Surrogate-model predictions (not simulated directly)

compound & symmetry & system & theory & energy to exchange two nearby atoms [eV] \\
\hline
Bi$_2$Sr$_4$O & I4/mmm & Bi/Sr site exchange, charge: 0 & ML-r2SCAN+rVV10 & 7.1 \\
Zn$_3$Pt$_2$ & P-3m1 & Zn/Pt site exchange, charge: 0 & ML-r2SCAN meta-GGA & 1.2 \\
BaNi & Pnma & Ni and Ba on each other's sites, charge: 0 & ML-r2SCAN meta-GGA & 4.0 \\
Sn$_4$RhFe & I422 & Rh/Fe site exchange, charge: 0 & ML-r2SCAN meta-GGA & 0.4 \\
CuTiO$_3$ (copper(II) titanate) & Pnma & Cu/Ti site exchange, charge: 0 & ML-r2SCAN+U & 1.0 \\
Zr$_4$O$_2$BiP & P-6m2 & Bi/Zr site exchange, charge: 0 & ML-r2SCAN meta-GGA & 4.4 \\
Ag$_2$PO$_6$As & P2$_1$/m & As/P site exchange, charge: 0 & ML-r2SCAN meta-GGA & 1.3 \\
NbO(AsO4) & Pnma & As and Nb on each other's sites, charge: 0 & ML-r2SCAN meta-GGA & 1.6 \\
Rh$_6$Pt$_{10}$Ru$_3$Sr$_2$ & Cm & Pt/Sr site exchange, charge: 0 & ML-r2SCAN meta-GGA & 2.7 \\
BiAuCa$_2$ & P4/mmm & Ca/Au site exchange, charge: 0 & ML-r2SCAN meta-GGA & 1.9 \\
V$_4$NP$_2$ & P-62m & N/P site exchange, charge: 0 & ML-r2SCAN meta-GGA & 2.9 \\
Zr$_4$CSb$_2$As & P-3m1 & Sb/C site exchange, charge: 0 & ML-r2SCAN meta-GGA & 3.1 \\